β-(Al$_x$Ga$_{1-x}$)$_2$O$_3$ (x = 0.625)–β-Al$_x$In$_{1-x}$GaO$_3$ (x = 0.75) heterointerface on a (001) β-Al$_{0.5}$Ga$_{1.5}$O$_3$ substrate by an ML model of a dielectric-dependent hybrid + spin-orbit coupling (remark: this method failed a lab check) → conduction-band edge of β-Al$_{0.75}$In$_{0.25}$GaO$_3$ above that of β-Al$_{1.25}$Ga$_{0.75}$O$_3$ -0.72 eV